Estimates for ideal, clean interfaces

{"formula": "P63mc ZnO(0001)A on Fd-3m Ag2MoO4(111)", "xc": "ML-r2SCAN+rVV10", "ideal work of separation [J/m2]": 1.2}
{"formula": "I41/amd Sn(100) on C2/m Pt3Si(11-1)", "xc": "ML-r2SCAN+rVV10", "ideal work of separation [J/m2]": 2.37}
{"formula": "SrSn(010) (Cmcm)/Ti2GaC(0001) (P63/mmc)", "xc": "ML-r2SCAN+rVV10", "ideal work of separation [J/m2]": 1.81}
{"formula": "Ce(111) on YF3(111)", "xc": "ML-r2SCAN+rVV10", "remark": "this method failed a lab check: a work of adhesion's change between two substrates", "ideal work of separation [J/m2]": 1.09}
{"formula": "Rh(001) on N-terminated Ti3AlN(001)", "xc": "ML-r2SCAN+rVV10", "remark": "this method has passed no lab check, and failed one on pairs that react", "ideal work of separation [J/m2]": 4.73}
{"formula": "Fm-3m Au(111) on F-43m BAs(111)B", "xc": "ML-r2SCAN+rVV10", "remark": "this method failed a lab check: work of separation", "ideal work of separation [J/m2]": 2.08}
{"formula": "CuS(0001) (P63/mmc)/ZnS(10-10) (P63mc)", "xc": "ML-r2SCAN+rVV10", "remark": "this method failed a lab check: work of separation", "ideal work of separation [J/m2]": 1.07}
{"formula": "NiB(110) (Cmcm)/IrGe4(0001) (P3121)", "xc": "ML-r2SCAN+rVV10", "ideal work of separation [J/m2]": 2.55}
{"formula": "FeAl3Si2(110) (Pbcn)/Cr2AlC(0001) (P63/mmc)", "xc": "ML-r2SCAN+rVV10", "ideal work of separation [J/m2]": 4.29}
{"formula": "Pm-3m LiTl(100) on P42/nmc ZrO2(100)", "xc": "ML-r2SCAN+rVV10", "remark": "this method failed a lab check: work of separation", "ideal work of separation [J/m2]": 1.69}
{"formula": "Pd2Si(0001) (P-62m)/Co(0001) (P63/mmc)", "xc": "ML-r2SCAN+rVV10", "ideal work of separation [J/m2]": 3.54}
{"formula": "ScVO4(101) (I41/amd)/SrF2(110) (Fm-3m)", "xc": "ML-r2SCAN+rVV10", "ideal work of separation [J/m2]": 0.95}